A fitted model's guesses for known or invented materials (not first-principles results):

Mn₂HF₃ (C222) by ML-r2SCAN+U and HSE06 -> ε(0) 8.1
WSi₂(001)/Cs₂SnCl₆(111) stack by ML-r2SCAN+rVV10 with HSE06 band edges (remark: this method failed a lab check) -> n-type Schottky barrier 0.49 eV
manganese aluminate (R3̄m), (101̄4) surface plane by ML-r²SCAN -> ionization potential (IP) 4.51 eV
K2CuNiF6 (P4/mmm) by ML-r2SCAN+U -> estimated bandgap energy 0.70 eV
AuPtLi₂ (F4̄3m) by ML-r²SCAN -> shear modulus G 29.0 GPa
ThNi₂(0001)/GaTe(201̄) stack by ML-r2SCAN+rVV10 with HSE06 band edges (remark: this method failed a lab check) -> n-type Schottky barrier 1.14 eV
K₂H₂P₂O₆·2H₂O (P2₁/c) by ML-r2SCANh -> ε(0) 5.51
Hg₂Fe₄AsPO₈ (Cm) by ML-HSE -> estimated bandgap energy 1.37 eV